## TiNb2C3 (P-3m1, no. 164)
ML-r2SCAN results
remark: without LO-TO splitting
maximum zone-center phonon frequency (no LO-TO splitting): 688 cm^-1

## Sm2MgSnO6 (P2_1/c, no. 14)
ML-r2SCAN results
remark: without LO-TO splitting
maximum zone-center phonon frequency (no LO-TO splitting): 655 cm^-1

## MgAl2HgSb2Se2 (R3m, no. 160)
ML-r2SCAN+rVV10 results
remark: without LO-TO splitting
maximum zone-center phonon frequency (no LO-TO splitting): 369 cm^-1

## HfGe4Bi5 (Pmm2, no. 25)
ML-r2SCAN+rVV10 results
remark: without LO-TO splitting
maximum zone-center phonon frequency (no LO-TO splitting): 199 cm^-1

## Ba4InTe5 (I4, no. 79)
ML-r2SCAN+rVV10 results
remark: without LO-TO splitting
maximum zone-center phonon frequency (no LO-TO splitting): 130 cm^-1

## GaAlSe3 (Cmc21)
ML-r2SCAN+rVV10 results
remark: without LO-TO splitting
maximum zone-center phonon frequency (no LO-TO splitting): 365 cm^-1

## Tb3Cu3Sb4 (I-43d)
ML-r2SCAN results
remark: without LO-TO splitting
maximum zone-center phonon frequency (no LO-TO splitting): 201 cm^-1

## K2Be(C2O4)2 (potassium beryllium oxalate) (Pnma, no. 62)
ML-r2SCAN results
remark: without LO-TO splitting
maximum zone-center phonon frequency (no LO-TO splitting): 1718 cm^-1

## MgFeScO4 (Imma, no. 74)
ML-r2SCAN+U results
remark: without LO-TO splitting
maximum zone-center phonon frequency (no LO-TO splitting): 664 cm^-1

## Mg2CdO3 (P-3m1, no. 164)
ML-r2SCAN results
remark: without LO-TO splitting
maximum zone-center phonon frequency (no LO-TO splitting): 589 cm^-1

## Sr2ZnAsN (Pmmn, no. 59)
ML-r2SCAN+rVV10 results
remark: without LO-TO splitting
maximum zone-center phonon frequency (no LO-TO splitting): 606 cm^-1

## Al2Te3 (P61)
ML-r2SCAN+rVV10 results
remark: without LO-TO splitting
maximum zone-center phonon frequency (no LO-TO splitting): 370 cm^-1

## Ba3Y3Hf4Ge14N29 (Pmmn, no. 59)
ML-r2SCANh results
remark: without LO-TO splitting
maximum zone-center phonon frequency (no LO-TO splitting): 935 cm^-1

## BaPdRhO6 (P312, no. 149)
ML-r2SCAN results
remark: without LO-TO splitting
maximum zone-center phonon frequency (no LO-TO splitting): 645 cm^-1

## BaSrSi2Bi4Se12 (P1, no. 1)
ML-r2SCAN results
remark: without LO-TO splitting
maximum zone-center phonon frequency (no LO-TO splitting): 442 cm^-1

## CuSiO3 (copper metasilicate) (Pmma, no. 51)
ML-PBEsol+U results
remark: without LO-TO splitting
maximum zone-center phonon frequency (no LO-TO splitting): 1064 cm^-1

## Li2CuAs (F-43m, no. 216)
ML-r2SCAN+rVV10 results
remark: without LO-TO splitting
maximum zone-center phonon frequency (no LO-TO splitting): 402 cm^-1

## Cu2MnSnO4 (C2/m)
ML-r2SCAN+U results
remark: without LO-TO splitting
maximum zone-center phonon frequency (no LO-TO splitting): 663 cm^-1

## Ca2MgGe3Se6 (C2/m, no. 12)
ML-r2SCAN+rVV10 results
remark: without LO-TO splitting
maximum zone-center phonon frequency (no LO-TO splitting): 251 cm^-1

## Zn3HfTi2N6 (Cmc2_1, no. 36)
ML-r2SCANh results
remark: without LO-TO splitting
maximum zone-center phonon frequency (no LO-TO splitting): 783 cm^-1

## SrCaLa4S8 (R3m, no. 160)
ML-r2SCAN+rVV10 results
remark: without LO-TO splitting
maximum zone-center phonon frequency (no LO-TO splitting): 302 cm^-1

## K2Cu(NO3)4 (Cmcm, no. 63)
ML-r2SCAN results
remark: without LO-TO splitting
maximum zone-center phonon frequency (no LO-TO splitting): 1538 cm^-1

## MgTe2O5 (Pbcn, no. 60)
ML-r2SCAN results
remark: without LO-TO splitting
maximum zone-center phonon frequency (no LO-TO splitting): 812 cm^-1

## Cd3Ti2O7 (Cmc2_1, no. 36)
ML-r2SCANh results
remark: without LO-TO splitting
maximum zone-center phonon frequency (no LO-TO splitting): 771 cm^-1

## Pd25Zn9 (P-3)
ML-r2SCAN results
remark: without LO-TO splitting
maximum zone-center phonon frequency (no LO-TO splitting): 226 cm^-1

## ZnAl2SnO6 (Pc, no. 7)
ML-r2SCAN results
remark: without LO-TO splitting
maximum zone-center phonon frequency (no LO-TO splitting): 772 cm^-1

## Sr2CdAu4Se4 (Ibam)
ML-r2SCAN results
remark: without LO-TO splitting
maximum zone-center phonon frequency (no LO-TO splitting): 237 cm^-1

## BaCo2(P2O7)2 (P-1, no. 2)
ML-r2SCAN+U results
remark: without LO-TO splitting
maximum zone-center phonon frequency (no LO-TO splitting): 1230 cm^-1

## Cd2YbMnSe5 (Cmc2_1, no. 36)
ML-r2SCAN+rVV10 results
remark: without LO-TO splitting
maximum zone-center phonon frequency (no LO-TO splitting): 246 cm^-1

## Ca8Au2Bi (Pmm2, no. 25)
ML-r2SCAN results
remark: without LO-TO splitting
maximum zone-center phonon frequency (no LO-TO splitting): 201 cm^-1

## CeUCd2Pb2F16 (P-1, no. 2)
ML-r2SCAN+U+rVV10 results
remark: without LO-TO splitting
maximum zone-center phonon frequency (no LO-TO splitting): 509 cm^-1

## AsO2F (Cc, no. 9)
ML-r2SCAN results
remark: without LO-TO splitting
maximum zone-center phonon frequency (no LO-TO splitting): 931 cm^-1